Estimated by a model fitted to DFT

C [Fd-3m], C_i-Fe_i pair | surrogate HSE06 | binding energy (positive if they attract) (C_i(0) + Fe_i(0) → C_i–Fe_i(0)): 4.52 eV
4H-SiC [P63mc], B on C's site next to Co on C's site | ML-estimated HSE06 | defect-pair binding energy for B_C(0) + Co_C(+1) → B_C–Co_C(+1): 1.32 eV
wurtzite ZnO [P63mc], nearest-neighbor pair of a V_O vacancy and a Ge atom occupying a Zn site | ML-estimated HSE06 | binding energy (Fermi level at the valence band's top): -1.93 eV
quartz-type GeO2, complex of hafnium substituting for germanium and sulfur substituting for oxygen | ML-HSE06 | complex binding energy, Hf_Ge(+1) + S_O(+2) → Hf_Ge–S_O(+3): 1.15 eV
InGaZnO4 [P2/m], F_O-P_O complex, an ordered alloy | ML-HSE06 | binding energy associated with F_O(+1) + P_O(0) → F_O–P_O(+1): 0.2 eV
antiferrodistortive SrTiO3, La on Sr's site next to interstitial Be | ML-estimated HSE06 | charge-conserving binding energy for La_Sr(+1) + Be_i(+2) → La_Sr–Be_i(+3): -0.15 eV
c-BAs, Cd on B's site next to Ga on As's site | ML-estimated HSE06 | association energy for Cd_B(-1) + Ga_As(-1) → Cd_B–Ga_As(-2): -0.24 eV
cubic Sc2O3 [Ia-3], As at a site normally held by O with an interstitial Be atom as its nearest neighbour | ML-predicted HSE06 | energy released by the reaction As_O(-1) + Be_i(0) → As_O–Be_i(-1): 0.67 eV
alpha-Al2O3, iron at an aluminum site next to gallium replacing an aluminum atom | ML-estimated HSE06 | charge-conserving binding energy for Fe_Al(+1) + Ga_Al(0) → Fe_Al–Ga_Al(+1): 0.05 eV
diamond cubic Si, complex of Y in place of one Si atom and a Ni atom at an interstitial site | ML-predicted HSE06 | binding energy of the neutral pair: 0.65 eV
bulk hexagonal BN, arsenic at a boron site paired with a carbon atom occupying a nitrogen site | ML-predicted HSE06 | binding energy of the neutral pair: 2.63 eV
α-quartz SiO2, substitutional P on the O sublattice beside Ga substituting for Si | ML-HSE06 | energy lowering upon pairing, Ga_Si(0) + P_O(+2) → Ga_Si–P_O(+2): 4.63 eV